Estimated by a model fitted to DFT

Within estimated r²SCAN+rVV10, P63/mmc Ti2AlC(0001) on C2/c ZnSiO3(100) (remark: this method failed a lab check: work of separation) is found to have an ideal work of separation (W_sep) of 2.8 J m-2.
PtSi (210) (MnP type) covered by TiN (001) was studied in estimated r²SCAN+rVV10 (remark: this method has passed no lab check, and failed one on pairs that react), where its separation work equals 1.6 J m-2.
Within estimated r²SCAN+rVV10, TiSi (001) deposited on SrCuAs (0001) (remark: this method failed a lab check: work of separation) is found to have an ideal work of separation (W_sep) of 0.9 J m-2.
Mo₂N (101) deposited on CaI₂ (0001) was studied in estimated r²SCAN+rVV10 (remark: this method failed a lab check: work of separation), where its ideal work of separation (W_sep) equals 0.4 J m-2.
Within estimated r²SCAN+rVV10, hexagonal Co (0001) deposited on ZrMo₂ (100) is found to have an ideal work of separation (W_sep) of 4 J m-2.
Within estimated r²SCAN+rVV10, Rb₂Se₃ (110) deposited on Mg₂V₂O₇ (001) is found to have an ideal work of separation (W_sep) of 0.6 J m-2.
Within estimated r²SCAN+rVV10, LaMg₂ (111) deposited on MgO₂H₂ (0001) (remark: this method failed a lab check: work of separation) is found to have an ideal work of separation (W_sep) of 0.6 J m-2.
Within estimated r²SCAN+rVV10, Fm-3m PtIn2(111) on F-43m AlAs(111)A (remark: this method failed a lab check: work of separation) is found to have an ideal work of separation (W_sep) of 1.3 J m-2.
Within estimated r²SCAN+rVV10, ZnSe (110) deposited on tetragonal GeO₂ (101) is found to have an ideal work of separation (W_sep) of 0.4 J m-2.
Within estimated r²SCAN+rVV10, AlP (111)A deposited on ThO₂ (111) is found to have an ideal work of separation (W_sep) of 1.8 J m-2.
Pt₂Si (112) deposited on BeTe (110) was studied in estimated r²SCAN+rVV10 (remark: this method failed a lab check: work of separation), where its ideal work of separation (W_sep) equals 1.4 J m-2.
ZrTe₅ (010) deposited on NiAl (110) was studied in estimated r²SCAN+rVV10, where its ideal work of separation (W_sep) equals 0.8 J m-2.